Estimated by a model fitted to DFT

At the surrogate HSE06 level, a complex of B substituting for Hf and the O vacancy in monoclinic HfO2 [P21/c] (remark: shallow levels aren't counted) shows a ε(0/-1) − E_V of 4.39 eV.